Estimates for ideal, clean interfaces

estimated r2SCAN+rVV10 gives P63/mcm Ti5Si3(10-10) on Fm-3m LaMg3(110) an ideal work of separation of 2.7 J/m2.